Estimated by a model fitted to DFT

Task: estimate the surrogate r2SCAN+rVV10 result for rhodium (111) [Fm-3m] on NaHoS2 (10-14) [R-3m] (remark: this method failed a lab check: work of separation).
Answer: work per unit area to separate the interface into two free surfaces 1.55 J/m²

Task: estimate the surrogate r2SCAN+rVV10 result for tungsten diphosphide (010) [Cmc2_1] on silver indium oxide (01-12) [R-3m] (remark: this method failed a lab check: work of separation).
Answer: work per unit area to separate the interface into two free surfaces 1.31 J/m²

Q: What does surrogate r2SCAN+rVV10 give for potassium zinc fluoride (100) [Pm-3m] on beryllium telluride (100) [F-43m]?
A: The work per unit area to separate the interface into two free surfaces is 1.44 J/m².

Task: estimate the surrogate r2SCAN+rVV10 result for potassium bromide (100) [Fm-3m] on BaHfN2 (001) [P4/nmm].
Answer: work per unit area to separate the interface into two free surfaces 0.34 J/m²

Task: estimate the surrogate r2SCAN+rVV10 result for indium (001) [I4/mmm] on RbTmS2 (0001) [R-3m] (remark: this method failed a lab check: work of separation).
Answer: work per unit area to separate the interface into two free surfaces 0.25 J/m²

Task: estimate the surrogate r2SCAN+rVV10 result for PtCoO2 (01-12) [R-3m] on YPt3 (100) [Pm-3m].
Answer: work per unit area to separate the interface into two free surfaces 2.66 J/m²

Q: What does surrogate r2SCAN+rVV10 give for Os(0001) on LaGaO3(100) (orthorhombic perovskite structure) (remark: this method failed a lab check: a work of adhesion's change between two substrates)?
A: The reversible work per unit area to separate the interface into two free surfaces is 1.6 J/m².

Task: estimate the surrogate r2SCAN+rVV10 result for dysprosium oxytelluride (103) [I4/mmm] on barium tritelluride (100) [P-42_1m].
Answer: work per unit area to separate the interface into two free surfaces 0.43 J/m²

Task: estimate the surrogate r2SCAN+rVV10 result for Zr2Ni (211) [I4/mcm] on cesium (110) [Im-3m].
Answer: work per unit area to separate the interface into two free surfaces 0.74 J/m²

Q: What does surrogate r2SCAN+rVV10 give for PrMg2 (111) [Fd-3m] on titanium carbide (100) [Fm-3m]?
A: The work per unit area to separate the interface into two free surfaces is 2.12 J/m².

Task: estimate the surrogate r2SCAN+rVV10 result for YbPd (111) [Pm-3m] on yttrium monoselenide (100) [Fm-3m].
Answer: work per unit area to separate the interface into two free surfaces 1.84 J/m²

Task: estimate the surrogate r2SCAN+rVV10 result for Mo5Ge3 (100) [I4/mcm] on lanthanum tristannide (100) [Pm-3m].
Answer: work per unit area to separate the interface into two free surfaces 2.17 J/m²

Q: What does surrogate r2SCAN+rVV10 give for trivanadium silicide (111) [Pm-3n] on scandium trialuminide (111) [Pm-3m]?
A: The work per unit area to separate the interface into two free surfaces is 3.23 J/m².

Q: What does surrogate r2SCAN+rVV10 give for nickel monoboride (111) [Cmcm] on V3B2 (201) [P4/mbm]?
A: The work per unit area to separate the interface into two free surfaces is 4.57 J/m².

Q: What does surrogate r2SCAN+rVV10 give for iridium (100) [Fm-3m] on niobium iron antimonide (110) [F-43m] (remark: this method failed a lab check: work of separation)?
A: The work per unit area to separate the interface into two free surfaces is 4.7 J/m².

Q: What does surrogate r2SCAN+rVV10 give for PdHg (111) [P4/mmm] on platinum (110) [Fm-3m]?
A: The work per unit area to separate the interface into two free surfaces is 3.4 J/m².